Rough figures, taken from calculations and perturbed at random.

The entry for Ge on Ga's site next to N on O's site in beta-Ga2O3 (C2/m) records the approximate hybrid DFT (HSE06) binding energy (positive if they attract) (Ge_Ga(+1) + N_O(0) → Ge_Ga–N_O(+1)) as about 0.54 eV.
If you need the binding energy (positive if they attract) (Fermi level at the conduction band's bottom) for the Sb_Si-V_Si associate in diamond cubic Si (remark: the host may rearrange around v_Si(-2)), approximate hybrid DFT (HSE06) gives 1.9 eV.
In the case of the C_S-Ti_Mo associate in molybdenite (MoS2) (P63/mmc, hexagonal), the binding energy (positive if they attract) (C_S(0) + Ti_Mo(-1) → C_S–Ti_Mo(-1)) from approximate hybrid DFT (HSE06) is 0.22 eV.
The approximate PBE0 functional places the binding energy (positive if they attract) (Be_Al(0) + v_Al(+1) → Be_Al–v_Al(+1)) for the Be_Al-V_Al associate in w-AlN (remark: Be_Al–v_Al(+1) can rearrange into a lower defect; the host may rearrange around Be_Al–v_Al(+1); Be_Al–v_Al can rearrange into a lower defect; v_Al can rearrange into a lower defect) at 1.69 eV.
Approximate hybrid DFT (HSE06) predicts the binding energy (positive if they attract) (Fermi level at the conduction band's bottom) for the C_O-Cl_O associate in corundum (Al2O3) (remark: C_O–Cl_O(-1) has rearranged away from the named sites; the host may rearrange around Cl_O(-1)) to be about 1.14 eV.
Q: What is the approximate DFT (r2SCAN) binding energy (positive if they attract) (N_O(+2) + v_Y(-1) → N_O–v_Y(+1)) for the N_O-V_Y associate in C-type Y2O3? A: 5.61 eV.
The approximate hybrid DFT (HSE06) number for the binding energy (positive if they attract) (Cl_O(-1) + Hf_Al(-1) → Cl_O–Hf_Al(-2)) of the Cl_O-Hf_Al associate in sapphire (Al2O3) (remark: the host may rearrange around Cl_O–Hf_Al(-2); the host may rearrange around Cl_O(-1)) is about 1.8 eV.
Next is the Al_Si-Ti_Si associate in beta-Si3N4 (P63/m, hexagonal), where approximate hybrid DFT (HSE06) puts the binding energy (positive if they attract) (Al_Si(0) + Ti_Si(0) → Al_Si–Ti_Si(0)) at 0.07 eV.
